These calculated values have been blurred a little, so none is exact

Compound  System  Method  Result
AlN  Ca replacing Al complexed with Si replacing Al  approximate HSE06 hybrid DFT  charge-state transition level (0/1+) referenced to the VBM 1.02 eV
corundum (Al2O3)  Ca replacing Al complexed with Y replacing Al  approximate HSE06 hybrid DFT  charge-state transition level (1+/2+) referenced to the VBM 0.01 eV